* monoclinic Sb2LuSe3 [P2_1/m]: ML-HSEsol estimated bandgap energy 0.0 eV
* Zn0.1875Cd0.8125Se/Al0.4375Ga0.5625As0.0625Sb0.9375 on ZnSe0.3125Te0.6875(110): ML-HSE06 + spin-orbit coupling (remark: this method failed a lab check) E_v(Zn0.1875Cd0.8125Se) - E_v(Al0.4375Ga0.5625As0.0625Sb0.9375) -1.5 eV
* AuGa2 contact on Ge(110): ML-r2SCAN interfacial energy γ 0.7 J/m2
* VPt2 on GaSb(110): ML-r2SCAN interfacial energy γ 0.4 J/m2
* tetragonal Rh5Pd4In [P4/mmm]: ML-r2SCAN rigidity modulus 79 GPa
* rhombohedral NaSr3BiO6 [R-3c]: ML-r2SCAN electron band mass 0.5 m_0
* trigonal CaO2H2(0001) on top of rhombohedral InF3(10-14): ML-r2SCAN+rVV10 with HSE06 band edges E_v(CaO2H2) - E_v(InF3) 3.3 eV
* Cd2Hg2Te3Se [P4332]: ML-r2SCAN+rVV10 rigidity modulus 13 GPa